Surrogate-model predictions for materials that may not exist

With ML-r2SCAN meta-GGA, we obtain for DyYb2AlO6 in P2_1/c (remark: 4f levels left out) an estimated VBM–CBM gap of 0.60 eV.

Calculations on amorphous Al52Sb48 oxynitride with 12% N with an ML model of a learned potential yield a ρ_mass of 4.25 g/cm3.

With ML-HSE06 hybrid DFT, we obtain for Ga2Si3Ag2Sn6Se16 in R-3m an estimated VBM–CBM gap of 0.80 eV.

Calculations on Rb3Li2Al9 in Immm with ML-r2SCAN meta-GGA yield a formation enthalpy of -0.01 eV per atom.